triclinic Ba1 La2 Mg1 Se6 in P-1, (001) facet, from the bulk band edges by ML-r²SCAN+rVV10 => valence band maximum below the vacuum level 3.75 eV
HfSe3 in P21/m, (001) surface, from the bulk band edges by ML-r²SCAN+rVV10 => valence band maximum below the vacuum level 5.57 eV
triclinic Br5 H3 S2 Si5 Sn3 Te2 in P-1, (010) facet, from the bulk band edges by ML-HSE06 => valence band maximum below the vacuum level 5.65 eV
monoclinic Pt2 S4 Tl1 in P2/m, (10-3) facet, from the bulk band edges by ML-HSE06 => valence band maximum below the vacuum level 5.89 eV
hexagonal B2 Co7 O11 Sn1 in P63mc, (10-10) facet, from the bulk band edges by ML-HSE06 => valence band maximum below the vacuum level 5.85 eV
orthorhombic As1 Ba1 Ca2 P1 in Cmc21, (100) facet, from the bulk band edges by ML-HSE06 => valence band maximum below the vacuum level 3.69 eV
rhombohedral Co1 O3 Tc1 in R32, (10-14) facet, from the bulk band edges by ML-HSE06 => valence band maximum below the vacuum level 6.35 eV
Be4P6N12Te in I-43m, (100) surface, from the bulk band edges by ML-HSE06 => valence band maximum below the vacuum level 7.37 eV